formula; space group; method; clamped-ion polarisability [Å³ per formula unit]
Cu5Ga2Al3O10; C2/m, #12; ML-r2SCAN meta-GGA; 26.4
Ba2In2O5; Ima2, #46; ML-r2SCAN meta-GGA; 18.5
inverse spinel Co2MnO4; Imma, #74; ML-HSE06 hybrid DFT; 10.5
Mg9Ni16O32; R3, #146; ML-HSE06 hybrid DFT; 58.8
Ba9Zr3Se10O5; P-4n2, #118; ML-HSE06 hybrid DFT; 85
TiGe2O6; C2/c, #15; ML-HSE06 hybrid DFT; 12.5
Al2Zn3CdAg2S8; C2/m, #12; ML-HSE06 hybrid DFT; 44.9
In3TmP4; P-43m; ML-HSE06 hybrid DFT; 35.4